| Formula | Symmetry | Theory | Longitudinal sound speed [km/s] |
|---|---|---|---|
| Sr12Ta6O23 | P-1 | ML-r2SCAN+U | 5.62 |
| Na$_3$BeHP$_2$O$_8$ | P$\bar{1}$ | ML-DFT-r2SCAN | 6.43 |
| Ca$_2$GeS$_4$ | P2$_1$/m | ML-r2SCAN+rVV10 | 4.82 |
| La$_2$Ru$_2$Sn | Pna2$_1$ | ML-DFT-r2SCAN | 3.77 |
| Ti$_5$MnRh$_6$ | P2/m | ML-DFT-r2SCAN | 5.75 |
| SrLa2HfO6 | R-3 | ML-DFT-r2SCAN | 5.09 |
| Mg$_6$Rh$_7$Zn$_{16}$ | Fm$\bar{3}$m | ML-DFT-r2SCAN | 4.77 |
| RhN$_6$ | P6$_3$/mmc | ML-DFT-r2SCAN | 4.45 |
| Hf$_2$MoP$_2$S | Pmm2 | ML-DFT-r2SCAN | 5.74 |
| V$_{10}$Si$_7$ | C2/m | ML-DFT-r2SCAN | 8.19 |
| Sc$_2$Rh$_3$Sn | P6$_3$/mmc | ML-DFT-r2SCAN | 5.12 |
| ordered Ba$_{1.5}$Ca$_{1.5}$Lu$_2$ScN$_9$ | C2 | ML-DFT-r2SCAN | 5.44 |
| Zr$_2$PdAu | P4/mmm | ML-DFT-r2SCAN | 4.23 |
| Ba$_3$CaBi$_2$O$_9$ | P1 | ML-DFT-r2SCAN | 4.69 |
| Y$_4$Pd$_3$Cu | Pmm2 | ML-DFT-r2SCAN | 4.16 |
| Sn2Ir2Ga3 | C2/m | ML-DFT-r2SCAN | 4.16 |
| PdLiAs$_3$ | C2/m | ML-DFT-r2SCAN | 3.82 |
| Ce$_2$TeMoSe$_3$ | Amm2 | ML-DFT-r2SCAN | 4.02 |
| Y$_2$ScB$_2$ | Cmmm | ML-DFT-r2SCAN | 5.91 |
| LaY$_3$In$_2$O$_6$F$_6$ | C2/c | ML-DFT-r2SCAN | 6.07 |
| La$_2$Pt$_4$InGe$_3$ | P$\bar{4}$m2 | ML-DFT-r2SCAN | 3.85 |
| MgCo(CO3)2 | R-3 | ML-r2SCAN+U | 7.74 |
| Ba2AgAl | R3m | ML-DFT-r2SCAN | 2.29 |
| Sc$_3$TaNb$_2$C$_6$ | C2/m | ML-DFT-r2SCAN | 8.43 |